Approximate values: calculated results with some random noise added.

As for B for Ge in plane 4 (site 4, with 1 Ge and 3 Si as neighbours) at a contact of amorphous Ti0.33(Si,Ge)0.67 on Si0.5Ge0.5, sample 2, the dopant segregation energy referenced to the bulk with approximate r²SCAN (VASP, relaxed) comes out at 0.33 eV.
The approximate HSE06 with spin–orbit coupling prediction for the dopant segregation energy referenced to the bulk of S for Si in plane 4 (site 8, with 4 Si as neighbours) at a contact of amorphous Ti0.50Si0.50 on Si, wide sample 7 is -0.82 eV.
Approximate r²SCAN (VASP, relaxed) puts the dopant segregation energy referenced to the bulk for a-Ti0.50Si0.50/Si interface model 10 with B_Si in plane 2 (site 2, 4 Si in the first shell) at -0.26 eV.
The entry for the boron interstitial at site 2, 1-fold coordinated by titanium, in an amorphous Ti0.33(Si,Ge)0.67 contact layer on Si0.5Ge0.5 (sample 4) records the approximate r²SCAN (Ansatz, unrelaxed) dopant segregation energy referenced to the bulk as about -0.33 eV.
For Sb_i in the a-Ti0.50Si0.50 layer of a contact to Si (site 2, coordination 3 Ti + 6 Si, wide sample #7), approximate r²SCAN (VASP, relaxed, k points: 3, spin orbit: False) gives the dopant segregation energy referenced to the bulk as -0.50 eV.
The entry for the Sn_Si defect coordinated to 1 Ge and 3 Si at site 1 in plane 3 of Si0.5Ge0.5/a-Ti0.50(Si,Ge)0.50 junction sample 13 records the approximate r²SCAN (Ansatz, on VASP's structure, force limit: 0.01, spin orbit: False) dopant segregation energy referenced to the bulk as about 0.33 eV.
Question: For P for Ge in the film (site 3, with 4 Ti, 2 Ge and 1 Si as neighbours) at a contact of amorphous Ti0.50(Si,Ge)0.50 on Si0.5Ge0.5, sample 4, what is the dopant segregation energy referenced to the bulk in approximate r²SCAN (VASP, relaxed)? Answer: about -1.4 eV.
At the approximate r²SCAN (Ansatz, unrelaxed) level, the dopant segregation energy referenced to the bulk for a-Ti0.33Si0.67/Si interface model 3 with B_Si in plane 3 (site 1, 4 Si in the first shell) is -0.3 eV.
[approximate r²SCAN (Ansatz, on VASP's structure, k points: 3)] The dopant segregation energy referenced to the bulk for the Ge-site Ga impurity in the amorphous overlayer of the Ti0.50(Si,Ge)0.50/Si0.5Ge0.5 contact (wide sample #4, site #15, neighbors Ti ×5, Ge ×2, Si ×2) is -0.3 eV.
For a-Ti0.50Si0.50/Si interface model 14 with Ga_Si in plane 3 (site 4, 4 Si in the first shell), we find the approximate HSE06 (Ansatz, unrelaxed) dopant segregation energy referenced to the bulk to be about -1.10 eV.
This section concerns the antimony dopant replacing germanium at site 2 of atomic plane 3 (coordinated by 3 Ge and 1 Si) at the interface between Si0.5Ge0.5 and amorphous Ni0.50(Si,Ge)0.50, sample 3, whose dopant segregation energy referenced to the bulk in approximate HSE06 with spin–orbit coupling is -0.96 eV.
If you need the dopant segregation energy referenced to the bulk for carbon replacing silicon at site 3 (surrounded by 1 Ti and 4 Si) in atomic plane 2 of sample 1 of an amorphous Ti0.62Si0.38 contact on silicon, approximate r²SCAN (Ansatz, unrelaxed) gives -0.04 eV.
